Machine-learning estimates, not calculations

zincblende Si₀.₅Ge₀.₅, silicon self-interstitial next to an interstitial copper atom, an ordered alloy by ML-HSE06 -> association energy for Cuᵢ⁻ + Siᵢ⁰ → (Cuᵢ–Siᵢ)⁻ (positive = bound) 1.04 eV
aluminum nitride (AlN) (P6₃mc, no. 186), migration of the Hf_Al–V_Al pair, wurtzite, doubly negative by ML-estimated r2SCAN -> migration barrier 2.81 eV